Surrogate-model predictions

{"formula": "hexagonal chromium aluminum carbide (0001) on top of antifluorite diiridium phosphide (100)", "xc": "ML-r2SCAN+rVV10", "work of separation [J/m^2]": 6.3}
{"formula": "cubic SrTl(110) on top of tetragonal CoPt(001)", "xc": "ML-r2SCAN+rVV10", "work of separation [J/m^2]": 2.6}
{"formula": "K(110) on Na2O(111) (antifluorite structure)", "xc": "ML-r2SCAN+rVV10", "remark": "this method failed a lab check: a work of adhesion's change between two substrates", "work of separation [J/m^2]": 0.2}
{"formula": "cubic iron(100) on top of bcc sodium(100)", "xc": "ML-r2SCAN+rVV10", "work of separation [J/m^2]": 1.1}
{"formula": "copper(111)/palladium monosilicide (011)", "xc": "ML-r2SCAN+rVV10", "remark": "this method has passed no lab check, and failed one on pairs that react", "work of separation [J/m^2]": 2.8}
{"formula": "P6/mmm ZrB2(0001) on Fm-3m AcH2(111)", "xc": "ML-r2SCAN+rVV10", "work of separation [J/m^2]": 2.8}
{"formula": "lanthanum(111)/niobium pentoxide (100)", "xc": "ML-r2SCAN+rVV10", "remark": "this method failed a lab check: a work of adhesion's change between two substrates", "work of separation [J/m^2]": 2.2}
{"formula": "cubic cobalt monosilicide (111) on top of fcc copper(100)", "xc": "ML-r2SCAN+rVV10", "work of separation [J/m^2]": 3.3}
{"formula": "R-3m BaTiF6(01-12) on Fd-3m C(100)", "xc": "ML-r2SCAN+rVV10", "work of separation [J/m^2]": 0.4}
{"formula": "cubic LaRu₂(111) on top of cubic indium antimonide (111)A", "xc": "ML-r2SCAN+rVV10", "remark": "this method failed a lab check: work of separation", "work of separation [J/m^2]": 2.2}
{"formula": "cubic carbon(110) on top of perovskite yttrium scandate (100)", "xc": "ML-r2SCAN+rVV10", "work of separation [J/m^2]": 1.3}
{"formula": "tetragonal ditungsten boride (211) on top of orthorhombic LaAsTe(001)", "xc": "ML-r2SCAN+rVV10", "remark": "this method failed a lab check: work of separation", "work of separation [J/m^2]": 2.2}